Estimates for ideal, clean interfaces

ML-predicted r2SCAN+rVV10 run on Fm-3m TiN(100) on P212121 BeO2H2(001) (remark: this method failed a lab check: work of separation) finished: ideal work of separation = 0.53 J m⁻²
ML-predicted r2SCAN+rVV10 run on cubic NdSb (100)/SiO2 (001) [I-42d] junction (remark: this method failed a lab check: work of separation) finished: ideal work of separation = 1.62 J m⁻²
ML-predicted r2SCAN+rVV10 run on Zr (0001)/δ-MoN-structured MoN (10−11) stack (remark: this method has passed no lab check, and failed one on pairs that react) finished: ideal work of separation = 4.5 J m⁻²
ML-predicted r2SCAN+rVV10 run on cubic Ag (110)/cubic PrPt2 (110) junction finished: ideal work of separation = 2.32 J m⁻²
ML-predicted r2SCAN+rVV10 run on Pm-3m SrZrO3(110) on Fm-3m SrS(100) finished: ideal work of separation = 0.68 J m⁻²
ML-predicted r2SCAN+rVV10 run on cubic FeSi (110)/tetragonal CdSnAs2 (110) junction finished: ideal work of separation = 2.05 J m⁻²
ML-predicted r2SCAN+rVV10 run on tetragonal Hf2Si (211)/orthorhombic ZrSi2 (021) junction finished: ideal work of separation = 3.21 J m⁻²
ML-predicted r2SCAN+rVV10 run on hexagonal Zr (10-11)/rhombohedral Sr2NBr (10-11) junction (remark: this method failed a lab check: work of separation) finished: ideal work of separation = 1 J m⁻²
ML-predicted r2SCAN+rVV10 run on trigonal Ta2C (01-11)/trigonal BaMg2Bi2 (10-11) junction (remark: this method failed a lab check: work of separation) finished: ideal work of separation = 1.28 J m⁻²
ML-predicted r2SCAN+rVV10 run on tetragonal PaAs2 (001)/cubic KI (110) junction (remark: this method failed a lab check: work of separation) finished: ideal work of separation = 0.3 J m⁻²
ML-predicted r2SCAN+rVV10 run on hexagonal Co (0001)/orthorhombic Ag3PS4 (100) junction (remark: this method failed a lab check: work of separation) finished: ideal work of separation = 1.9 J m⁻²
ML-predicted r2SCAN+rVV10 run on hexagonal Mo2GaC (10-10)/cubic PbTe (110) junction (remark: this method failed a lab check: work of separation) finished: ideal work of separation = 0.81 J m⁻²
ML-predicted r2SCAN+rVV10 run on hexagonal CrSb (0001)/trigonal Zr5Te6 (11-20) junction finished: ideal work of separation = 1.78 J m⁻²
ML-predicted r2SCAN+rVV10 run on Sb (0001)/rhenium trioxide-structured ReO3 (110) stack (remark: this method has passed no lab check, and failed one on pairs that react) finished: ideal work of separation = 0.33 J m⁻²
ML-predicted r2SCAN+rVV10 run on tetragonal TaO2 (110)/tetragonal ZrH2 (101) junction finished: ideal work of separation = 1.88 J m⁻²
ML-predicted r2SCAN+rVV10 run on cubic Xe (110)/tetragonal AgInSe2 (110) junction finished: ideal work of separation = 0.22 J m⁻²
ML-predicted r2SCAN+rVV10 run on tetragonal TaRu (111)/orthorhombic Pt3Ge2 (100) junction finished: ideal work of separation = 4.36 J m⁻²
ML-predicted r2SCAN+rVV10 run on tetragonal NbP (101)/hexagonal ZnO (10-10) junction (remark: this method failed a lab check: work of separation) finished: ideal work of separation = 1.51 J m⁻²
ML-predicted r2SCAN+rVV10 run on tetragonal Hf2Si (211)/rhombohedral KHoS2 (0001) junction (remark: this method failed a lab check: work of separation) finished: ideal work of separation = 0.32 J m⁻²
ML-predicted r2SCAN+rVV10 run on tetragonal Pa (101)/cubic Au (100) junction finished: ideal work of separation = 3.98 J m⁻²
ML-predicted r2SCAN+rVV10 run on tetragonal WSi2 (110)/orthorhombic Nb5B6 (010) junction finished: ideal work of separation = 4.7 J m⁻²
ML-predicted r2SCAN+rVV10 run on Be (0001)/bismite-structured Bi2O3 (−101) stack (remark: this method failed a lab check: a work of adhesion's change between two substrates) finished: ideal work of separation = 1.53 J m⁻²
ML-predicted r2SCAN+rVV10 run on cubic Pb (100)/tetragonal W2B (211) junction finished: ideal work of separation = 2.14 J m⁻²
ML-predicted r2SCAN+rVV10 run on P6/mmm VB2(10-11) on Pnma ScAlO3(100) (remark: this method failed a lab check: work of separation) finished: ideal work of separation = 1.21 J m⁻²
ML-predicted r2SCAN+rVV10 run on I4/m Ti4O5(101) on Im-3m W(111) finished: ideal work of separation = 4.36 J m⁻²
ML-predicted r2SCAN+rVV10 run on cubic NdHg (100)/cubic Ni (110) junction finished: ideal work of separation = 3.79 J m⁻²
ML-predicted r2SCAN+rVV10 run on Im-3m V(110) on P63/mmc Ti2AlN(0001) finished: ideal work of separation = 4.94 J m⁻²
ML-predicted r2SCAN+rVV10 run on AgMg (110)/TaN (001) (rock salt type) stack (remark: this method has passed no lab check, and failed one on pairs that react) finished: ideal work of separation = 1.56 J m⁻²
ML-predicted r2SCAN+rVV10 run on Pm-3m YPd3(100) on Pm-3m Pd3Sn(111) finished: ideal work of separation = 2.98 J m⁻²
ML-predicted r2SCAN+rVV10 run on orthorhombic Ru5Si3 (100)/cubic NaCl (100) junction (remark: this method failed a lab check: work of separation) finished: ideal work of separation = 0.63 J m⁻²
ML-predicted r2SCAN+rVV10 run on rhombohedral Y2C (0001)/orthorhombic GeSe (100) junction (remark: this method failed a lab check: work of separation) finished: ideal work of separation = 2.12 J m⁻²
ML-predicted r2SCAN+rVV10 run on Fm-3m Ca(110) on I4/mmm In(001) finished: ideal work of separation = 1.8 J m⁻²